Machine-learning estimates, not calculations

According to surrogate r²SCAN+rVV10, Pm-3m AuZn(100) on P-3m1 CaI2(0001) (remark: this method failed a lab check: work of separation) has a work of separation (WoS) of 0.3 J/m^2.

At the surrogate r²SCAN+rVV10 level, P42/n Zr3Si(110) on P63/mcm Zr5Si3(10-10) shows a work of separation (WoS) of 4 J/m^2.

According to surrogate r²SCAN+rVV10, Cu(001) on LiCl(001) (rock salt structure) (remark: this method failed a lab check: a work of adhesion's change between two substrates) has an interfacial cleavage energy of 0.4 J/m^2.

According to surrogate r²SCAN+rVV10, an YPo(100)/NbP(101) stack has a work of separation (WoS) of 2.5 J/m^2.

According to surrogate r²SCAN+rVV10, a NdPt2(100)/cubic PbTiO3(100) stack (remark: this method failed a lab check: work of separation) has a work of separation (WoS) of 2.8 J/m^2.

According to surrogate r²SCAN+rVV10, I4/mmm Sm2O2Te(103) on Fm-3m SrF2(110) has a work of separation (WoS) of 0.8 J/m^2.

According to surrogate r²SCAN+rVV10, a SrNb4O6(001)/ZrGe2(001) stack has a work of separation (WoS) of 1.2 J/m^2.

At the surrogate r²SCAN+rVV10 level, a NbGe2(0001)/Ti3O(0001) stack shows a work of separation (WoS) of 4.7 J/m^2.

At the surrogate r²SCAN+rVV10 level, Pmmn TaNi3(010) on I-42d CuBSe2(101) (remark: this method failed a lab check: work of separation) shows a work of separation (WoS) of 2.7 J/m^2.

At the surrogate r²SCAN+rVV10 level, a Pd(100)/ZrGe2(021) stack shows a work of separation (WoS) of 3.6 J/m^2.

At the surrogate r²SCAN+rVV10 level, Ta2Si(112) with an Al(111) overlayer (remark: this method has passed no lab check, and failed one on pairs that react) shows an interfacial cleavage energy of 3 J/m^2.

According to surrogate r²SCAN+rVV10, a TaC(100)/PtSn2(111) stack has a work of separation (WoS) of 1.1 J/m^2.

At the surrogate r²SCAN+rVV10 level, Ni(111) on WB(110) (α-MoB structure) (remark: this method has passed no lab check, and failed one on pairs that react) shows an interfacial cleavage energy of 4.3 J/m^2.

According to surrogate r²SCAN+rVV10, Ibam V6Si5(010) on I41/a SrWO4(112) (remark: this method failed a lab check: work of separation) has a work of separation (WoS) of 1.3 J/m^2.

According to surrogate r²SCAN+rVV10, a Hf3Te2(001)/SrGeO3(11-1) stack (remark: this method failed a lab check: work of separation) has a work of separation (WoS) of 0.4 J/m^2.

According to surrogate r²SCAN+rVV10, a CoSi2(111)/Ba3SnO(111) stack has a work of separation (WoS) of 2.1 J/m^2.

At the surrogate r²SCAN+rVV10 level, a Rh(110)/TaS3(10-2) stack shows a work of separation (WoS) of 2.2 J/m^2.

At the surrogate r²SCAN+rVV10 level, a Zr(0001)/CoAl(110) stack shows a work of separation (WoS) of 4.1 J/m^2.

At the surrogate r²SCAN+rVV10 level, a Mg2Sn(111)/InSe(0001) (P63/mmc) stack shows a work of separation (WoS) of 0.4 J/m^2.

At the surrogate r²SCAN+rVV10 level, CoSi(110) with an Ir(111) overlayer (remark: this method has passed no lab check, and failed one on pairs that react) shows an interfacial cleavage energy of 4.1 J/m^2.

At the surrogate r²SCAN+rVV10 level, a BaSb2O6(10-12)/CaGeN2(001) stack shows a work of separation (WoS) of 2.2 J/m^2.

At the surrogate r²SCAN+rVV10 level, an Au2O3(110)/Sr2NBr(10-14) stack shows a work of separation (WoS) of 3.1 J/m^2.

At the surrogate r²SCAN+rVV10 level, Fm-3m NdTe(100) on Fd-3m Lu2Ti2O7(100) (remark: this method failed a lab check: work of separation) shows a work of separation (WoS) of 1.1 J/m^2.

According to surrogate r²SCAN+rVV10, a ScSi(010)/PdGe(101) stack has a work of separation (WoS) of 2.3 J/m^2.

According to surrogate r²SCAN+rVV10, a Pd3S(001)/Ni3N(10-11) stack has a work of separation (WoS) of 3.2 J/m^2.

According to surrogate r²SCAN+rVV10, I4/mmm NbGa3(101) on Fm-3m Rb2Se(111) (remark: this method failed a lab check: work of separation) has a work of separation (WoS) of 0.6 J/m^2.

According to surrogate r²SCAN+rVV10, a HoHg(110)/TiH2(112) stack has a work of separation (WoS) of 2.1 J/m^2.

According to surrogate r²SCAN+rVV10, P63/mmc AuSn(10-10) on I4/mcm Fe2B(101) has a work of separation (WoS) of 2.4 J/m^2.

According to surrogate r²SCAN+rVV10, a TaN(10-10) (P-62m)/LaMg3(111) stack has a work of separation (WoS) of 3.3 J/m^2.

At the surrogate r²SCAN+rVV10 level, an Os(10-11)/Hf5Al3N(10-10) stack shows a work of separation (WoS) of 5.3 J/m^2.

At the surrogate r²SCAN+rVV10 level, a BaHCl(001)/AgCu2PS4(010) stack shows a work of separation (WoS) of 0.3 J/m^2.

According to surrogate r²SCAN+rVV10, a ZnSnP2(110)/CaSe(100) stack has a work of separation (WoS) of 0.4 J/m^2.